Estimated by a model fitted to DFT

film of TaN(10-11) (P-62m) on LaCuO3(10-14) (R-3c) / ML-r2SCAN+rVV10 / W_sep: 4.15 J m-2
P4/nmm BaHCl(001) on Fm-3m LiBr(100) / ML-r2SCAN+rVV10 / W_sep: 0.22 J m-2
C(001) (diamond structure) with a Pb(111) overlayer / ML-r2SCAN+rVV10 (remark: this method failed its lab check) / W_sep: 1.35 J m-2
film of YSi2(001) (I41/amd) on YSi(111) (Cmcm) / ML-r2SCAN+rVV10 / W_sep: 2.03 J m-2
film of Ta2C(0001) (P-3m1) on NdAlO3(11-20) (R-3c) / ML-r2SCAN+rVV10 (remark: this method failed a lab check: work of separation) / W_sep: 2.42 J m-2
film of NiB(010) (Cmcm) on CdS(110) (F-43m) / ML-r2SCAN+rVV10 (remark: this method failed a lab check: work of separation) / W_sep: 0.91 J m-2
I-4 Ni3P(100) on I4/mcm SrS2(001) / ML-r2SCAN+rVV10 (remark: this method failed a lab check: work of separation) / W_sep: 2.48 J m-2
film of Ti3SiC2(10-12) (P63/mmc) on CdZnTe2(112) (P-4m2) [zincblende (110)] / ML-r2SCAN+rVV10 (remark: this method failed a lab check: work of separation) / W_sep: 1.13 J m-2
film of 4H SiC(11-20) on Nb2O5(100) (C2/c) / ML-r2SCAN+rVV10 / W_sep: 2.39 J m-2
film of NbGa3(001) (I4/mmm) on CuInS2(101) (I-42d) / ML-r2SCAN+rVV10 (remark: this method failed a lab check: work of separation) / W_sep: 1.45 J m-2
film of VIr3(111) (Pm-3m) on In2Si2O7(110) (C2/m) / ML-r2SCAN+rVV10 (remark: this method failed a lab check: work of separation) / W_sep: 1.8 J m-2
P3121 GeO2(10-11) on F-43m BeS(110) / ML-r2SCAN+rVV10 / W_sep: 0.82 J m-2
film of K(111) (Im-3m) on Si(111) (Fd-3m) / ML-r2SCAN+rVV10 (remark: this method failed a lab check: work of separation) / W_sep: 1.37 J m-2
film of AgInS2(110) (I-42d) on BaTiO3(110) (P4mm) / ML-r2SCAN+rVV10 / W_sep: 1.16 J m-2
film of Pd(111) (Fm-3m) on Ti6Ge5(011) (Ibam) / ML-r2SCAN+rVV10 / W_sep: 4.45 J m-2
film of La10Si8O3(10-10) (P6/mmm) on V3B2(100) (P4/mbm) / ML-r2SCAN+rVV10 / W_sep: 3.36 J m-2
P4/mmm FePt(001) on I4/mmm Sr3Ti2O7(001) / ML-r2SCAN+rVV10 (remark: this method failed a lab check: work of separation) / W_sep: 0.75 J m-2
film of TaSi2(0001) (P6422) on Ga2Te5(100) (I4/m) / ML-r2SCAN+rVV10 (remark: this method failed a lab check: work of separation) / W_sep: 1.4 J m-2
I4/mmm Ca4P2O(001) on P3121 BeF2(10-11) / ML-r2SCAN+rVV10 / W_sep: 0.89 J m-2
P-3m1 Co2AlSi2(0001) on Pm-3m YbIn(111) / ML-r2SCAN+rVV10 / W_sep: 2.48 J m-2
film of ZrGe(110) (Pnma) on ZrTe(10-10) (P-6m2) / ML-r2SCAN+rVV10 / W_sep: 1 J m-2
film of Ni5Ge3(100) (C2) on CdS(10-10) (P63mc) / ML-r2SCAN+rVV10 (remark: this method failed a lab check: work of separation) / W_sep: 1.47 J m-2
film of ZrNi3(10-10) (P63/mmc) on LaP(100) (Fm-3m) / ML-r2SCAN+rVV10 (remark: this method failed a lab check: work of separation) / W_sep: 2.53 J m-2
Pna21 ZnCl2(010) on P42/mnm FeGa3(001) / ML-r2SCAN+rVV10 / W_sep: 1.11 J m-2
film of TiW(111) (Fd-3m) [bcc (111)] on W2B(001) (I4/mcm) / ML-r2SCAN+rVV10 / W_sep: 5.66 J m-2
film of Pd2Si(0001) (P-62m) on SrPd5(10-10) (P6/mmm) / ML-r2SCAN+rVV10 / W_sep: 3.34 J m-2
P6/mmm TiB2(10-12) on Pnnm RuAs2(101) / ML-r2SCAN+rVV10 (remark: this method failed a lab check: work of separation) / W_sep: 3.4 J m-2
film of Nb(110) (Im-3m) on Li2ZrF6(10-10) (P-31m) / ML-r2SCAN+rVV10 (remark: this method failed a lab check: work of separation) / W_sep: 0.38 J m-2
film of BaWO4(001) (I41/a) on BaSnO3(110) (Pm-3m) / ML-r2SCAN+rVV10 / W_sep: 0.95 J m-2
film of HfH2(112) (I4/mmm) on Nb3Al2C(100) (P4132) / ML-r2SCAN+rVV10 / W_sep: 2.99 J m-2
film of Ti3AlC(100) (Pm-3m) on LaOF(101) (P4/nmm) / ML-r2SCAN+rVV10 (remark: this method failed a lab check: work of separation) / W_sep: 1.27 J m-2
film of TmTl(111) (Pm-3m) on RbIO3(11-20) (R3m) / ML-r2SCAN+rVV10 (remark: this method failed a lab check: work of separation) / W_sep: 2.9 J m-2